formula  method  remark  work of interfacial separation [J m-2]
AlN(11-20) (P63mc) on an Y3TaO7(100) (C2221) substrate, fit 3  ML-r2SCAN+rVV10  this method failed a lab check  1.5
Cu(111) (Fm-3m) on a TbVO4(100) (I41/amd) substrate  ML-r2SCAN+rVV10  this method failed a lab check  0.8
La3TaO7(001) (Cmcm) on a Se(10-10) (P3121) substrate  ML-r2SCAN+rVV10  this method failed a lab check  0.5
Lu2Si2O7(110) (C2/m) on a Ca2Ta2O7(110) (Fd-3m) substrate  ML-r2SCAN+rVV10  this method failed a lab check  1.2